Machine-learning estimates, not calculations

When the Sc-Fe pair (Sc_Ga–Fe_i) in gallium mononitride is calculated with ML-predicted HSE (remark: shallow levels aren't counted), the (+1/0) donor level above the valence band is 2.59 eV.
When the O-Se pair (OC–SeC) in 4H-carborundum is calculated with ML-predicted HSE, the association energy (energy cost of separating the pair) for O_C^{0} + Se_C^{0} ⇌ (O_C–Se_C)^{0} is 1.06 eV.
We ran estimated HSE on the Re-Si pair (ReHf–SiHf) in m-hafnium(IV) oxide (remark: shallow levels aren't counted) and found that its (-1/-2) double acceptor level above the valence band is 4.93 eV.
We ran ML-predicted HSE on the Fe-Ge pair (FeMg–GeMg) in magnesium monoxide and found that its association energy (energy cost of separating the pair) for neutral defects is 0.42 eV.
We ran ML-predicted HSE on the Pd-Pd pair (PdSi–PdSi) in elemental silicon (remark: shallow levels aren't counted) and found that its (+2/+1) double donor level above the valence band is 0.05 eV.
When the F-In pair (FO–InY) in cubic yttrium sesquioxide (Ia-3) is calculated with ML-predicted HSE, the association energy (energy cost of separating the pair) for neutral defects is 0.49 eV.
We ran surrogate HSE on the Sr-Li pair (Sr_Al–Li_i) in theta-aluminum(III) oxide and found that its association energy (energy cost of separating the pair) for Sr_Al^{+1} + Li_i^{+1} ⇌ (Sr_Al–Li_i)^{+2} is 0.02 eV.
We ran ML-estimated HSE on Sn migration by the vacancy mechanism in CaF2 (Fm-3m) (fluorite-type, on Ca's site, paired with a vacancy of Ca, charge -2) and found that its migration barrier is 1.99 eV.
We ran surrogate r²SCAN on B hopping between interstitial positions in aluminium nitride (1+ charge state) and found that its migration barrier is 1.15 eV.
When the P–vacancy pair moving on the As sublattice in aluminium arsenide (1+ charge state) is calculated with ML-estimated r²SCAN, the migration barrier is 2.51 eV.
We ran estimated HSE on the Zn-Na pair (Zn_Si–Na_i) in zinc-blende Si0.5Ge0.5 (F-43m) (an ordered alloy) and found that its association energy (energy cost of separating the pair) for Zn_Si^{-2} + Na_i^{+1} ⇌ (Zn_Si–Na_i)^{-1} is 0.87 eV.
When the Fe–vacancy pair moving on the Zn sublattice in zinc monoxide (2- charge state) is calculated with ML-predicted HSE, the migration barrier is 1.13 eV.
We ran surrogate HSE on H migration by the interstitial mechanism in ZnTe (F-43m) (zinc-blende, charge -1) and found that its migration barrier is 0.81 eV.
We ran ML-r²SCAN on Zr hopping between interstitial positions in gallium(III) antimonide (1+ charge state) and found that its migration barrier is 1.58 eV.
When C on Si's site next to Li on Si's site in α-quartz SiO2 (P3221) is calculated with ML-HSE, the association energy (energy cost of separating the pair) for Fermi energy at mid-gap is 1.11 eV.
We ran ML-predicted HSE on W on Ti's site next to a vacancy of O in anatase TiO2 (I41/amd) (remark: shallow levels aren't counted) and found that its (+3/+2) triple donor level above the valence band is 3.27 eV.